# Learned estimates of DFT results for real and hypothetical materials

ML-r2SCAN+rVV10 shifted to the HSE06 gap gives monoclinic YAs3S6 (space group P21/m) a n∞ of 3.08.
ML-r2SCAN+rVV10 shifted to the HSE06 gap predicts that monoclinic rubidium sodium neptunium sulfide (Rb2NaNpS4) (space group P2/m) has a n∞ of 2.27.
ML-r2SCAN shifted to the HSE06 gap gives tetragonal silver zinc chloride (AgZnCl3) (space group P42/mnm) a n∞ of 1.79.
ML-r2SCAN+rVV10 shifted to the HSE06 gap predicts that orthorhombic K9Si2Se3I7 (space group Pnnm) has a n∞ of 1.89.
ML-r2SCAN shifted to the HSE06 gap gives rhombohedral barium sodium fluoride (BaNa2F12) (space group R3m) a n∞ of 1.66.
ML-r2SCAN shifted to the HSE06 gap gives monoclinic bismuth ruthenium niobium oxide (Bi3RuNb12O36) (space group Pm) a n∞ of 2.29.
ML-r2SCAN+U+rVV10 shifted to the HSE06 gap predicts that rhombohedral Mg(OH)F (space group R3m) has a n∞ of 1.458.
ML-r2SCAN shifted to the HSE06 gap predicts that LaAs3Se9 (space group Cmcm) has a n∞ of 2.94.
ML-r2SCAN shifted to the HSE06 gap gives orthorhombic LiSnO(AsO4) (space group Cmc21) a n∞ of 1.74.
ML-r2SCAN+rVV10 shifted to the HSE06 gap predicts that C14H16N6O2 (space group Cc) has a n∞ of 1.78.
ML-r2SCAN shifted to the HSE06 gap gives rhombohedral calcium niobium oxide (Ca3Nb2O8) (space group R-3m) a n∞ of 1.90.
ML-r2SCAN shifted to the HSE06 gap + SOC predicts that orthorhombic francium potassium rubidium fluoride (Fr6K9Rb5F20) (space group Cmmm) has a n∞ of 1.478.